Estimates, from a fitted model

For each compound: ML-estimated formation enthalpy [eV/atom]; ML-estimated melting point [kelvins]; ML-estimated Debye temperature [K]
NiBr0.2I1.8: -0.37, 897, 141
GdB2ClO4: -2.99, 1468, 427
SrSb4WSe2S8: -0.58, 938, 212
IBr3: -0.16, 340, 111
H6O4Zn: -1.21, 572, 381
TiPb3O8: -1.52, 1466, 367
cesium silver telluride (CsAgTe): -0.74, 1047, 142
Pm-3m RbTiO3: -2.69, 1554, 494
thulium oxide (TmO): -3.13, 2791, 352
SeS3: 0.00, 391, 168
CaZn(CO3)2: -2.10, 1248, 513
neodymium cesium thallium fluoride (NdCs3TlF7): -3.17, 1012, 173
Na3LiZnGeC3: 0.04, 990, 335
PdB2: -0.13, 1645, 489
Sc-Al compound Sc5Al3: -0.48, 1631, 422
Rb3Bi3Hf2Pb4F28: -2.84, 941, 219
K2TaBr6: -1.58, 823, 117
Li-Ru compound LiRu: 0.04, 1263, 356
La4As2S9: -1.70, 1423, 270
potassium gallium nitride (K3GaN2): -0.26, 975, 294
HfSn3: -0.32, 1242, 221
NiTe0.02W0.98O4: -1.93, 1778, 435
aluminum tin telluride (Al4SnTe7): -0.56, 1091, 185
nickel nitride (Ni3N2): 0.03, 1402, 458
tetragonal rubidium strontium chloride (RbSrCl3) (P4/mbm): -2.63, 1032, 198
monoclinic Ba2SeO5 (C2/m): -2.30, 1526, 290
erbium ruthenium oxide (Er2Ru5O13): -1.86, 1722, 457
In-Cu compound In3Cu: -0.03, 528, 190
BeTlAsO4: -1.86, 1152, 300
MnB2O4: -2.61, 1585, 759
PPd5: -0.35, 1381, 256
rhenium bismuth oxide (ReBi3O8): -1.45, 1169, 249